Calculated results with some random noise added

Q: What does approximate r2SCAN give for In migration by the vacancy mechanism in Al2O3 in R-3c (corundum, on Al's site, paired with a vacancy of Al, charge -3)?
A: The migration enthalpy (in all three dimensions) is 2.61 eV.

Q: What does approximate HSE06 give for the nearest-neighbour configuration of Sn on the Si sublattice and C substituting for Si in α-quartz SiO2 in P3221?
A: The Fermi-level-dependent binding energy at mid-gap is 0.58 eV.

Q: What does approximate HSE06 give for a complex of a Sc atom occupying a Hf site and a H interstitial in HfZrO4 in Pc (an ordered alloy)?
A: The ε(0/-2) above the valence band maximum is 4.26 eV.

Q: What does approximate HSE06 give for a complex of O substituting for N and a V_Al vacancy in wurtzite AlN in P63mc?
A: The thermodynamic -1/-2 level above the valence band is 2.66 eV.

Task: estimate the approximate HSE06 result for substitutional Cl on the O sublattice in monoclinic ZrO2 in P21/c.
Answer: transition level above valence band (0/-1) 4.84 eV

Q: What does approximate HSE06 give for a nearest-neighbor pair of a Sr_Hf substitution and lanthanum at a hafnium site in monoclinic HfO2 (remark: the host may rearrange around La_Hf–Sr_Hf(0); the host may rearrange around Sr_Hf(0))?
A: The neutral binding energy is 0.68 eV.

Task: estimate the approximate r2SCAN result for migration of interstitial Zn in GaAs in F-43m (zinc-blende, charge +2).
Answer: migration barrier (in all three dimensions) 0.6 eV

Task: estimate the approximate HSE06 result for one Ga atom in place of a host In atom in the first coordination shell of H at an interstitial site in bixbyite In2O3.
Answer: pair binding energy at total charge +1 -0.08 eV

Q: What does approximate HSE06 give for the Se_S-V_S complex in molybdenite (MoS2) in P63/mmc (remark: Se_S–v_S(-1) has its parts in two layers)?
A: The 0/-1 transition level relative to the CBM (downward) is 0.53 eV.

Task: estimate the approximate r2SCAN result for interstitial phosphorus diffusion in LiTaO3 in R3c (rhombohedral, charge +3).
Answer: kinetic barrier to long-range diffusion (within the (0 0 1) plane) 4.05 eV

Task: estimate the approximate HSE06 result for the Al_Zn-H_i complex in zinc-blende ZnS in F-43m.
Answer: binding energy for Al_Zn(+1) + H_i(+1) → Al_Zn–H_i(+2) -0.71 eV

Q: What does approximate HSE06 give for the C interstitial paired with substitutional Ga on the Si site at nearest-neighbour distance in diamond cubic Si in Fd-3m?
A: The complex binding energy for total charge 0 is 0.62 eV.

Q: What does approximate r2SCAN give for interstitial Pt diffusion in SnO in P4/nmm (tetragonal, charge 0)?
A: The migration enthalpy (within the (0 0 1) plane) is 0.63 eV.

Task: estimate the approximate HSE06 result for a complex of a Ge_Ga substitution and a nitrogen vacancy in wurtzite GaN.
Answer: binding energy of the complex formed via Ge_Ga(+1) + v_N(0) → Ge_Ga–v_N(+1) -0.08 eV

Task: estimate the approximate HSE06 result for P on C's site next to Sn on C's site in diamond.
Answer: binding energy with the Fermi level at mid-gap -2.47 eV

Task: estimate the approximate HSE06 result for an In atom occupying a Ga site beside a C atom occupying an O site in monoclinic Ga2O3.
Answer: energy gain upon C_O(0) + In_Ga(0) → C_O–In_Ga(0) -0.4 eV